Formula	Symmetry	Case	Functional	Remark	Result
BaPt₂As₂ (barium platinum arsenide)	I4/mmm	(102)-oriented surface	ML-r2SCAN	-	workfunction 3.7 eV
Ti₈ThSn₂S₈ (titanium thorium tin sulfide)	P2/m	(001)-oriented surface	ML-r2SCAN	-	surface formation energy 0.5 J/m²
Sr2ScBi3	P-4m2	(001) surface	ML-PBEsol	-	workfunction 3.3 eV
P63/mmc Zn(0001) on R-3m SrNiF6(10-10)	-	-	ML-r2SCAN+rVV10	this method failed a lab check	interface separation energy 1.7 J/m²